Values estimated by a neural network for materials that may not exist (not simulated directly)

Q: What does ML-r2SCAN+rVV10 and PBEsol give for KGd$_4$TlB$_2$Se$_8$ (P31m, trigonal)?
A: The electronic contribution to the dielectric constant is 7.91.

Q: What does ML-r2SCAN+rVV10 give for RuAl(110) on VN(110) (rock salt structure) (remark: this method failed a lab check)?
A: The interface separation energy is 3.77 J/m2.